| Compound | Space group | Functional | Fermi-level DOS including spin-orbit effects [per eV per atom] |
|---|---|---|---|
| NiRhPtSb | F-43m | ML-DFT (r2SCAN) | 0.9 |